# Predictions of a model fitted to DFT for materials that may not exist

crystal & space group & theory & result \\
\hline
Sc3GdO6 & C2 & ML-r2SCAN meta-GGA & vibrational free energy (100 K) 64 meV/atom \\
Ga2Mg2SrN4 & Cm & ML-r2SCAN meta-GGA & size of hydrostatic d 1.0 pC/N \\
AlAg5Np12Si3Te3S25 & P1 & ML-HSE06 hybrid DFT & predicted band gap with spin-orbit coupling 1.6 eV \\
AlCu4Ca2Ge3 & P-4m2 & ML-r2SCAN meta-GGA & elastic constant (C33) 138 GPa \\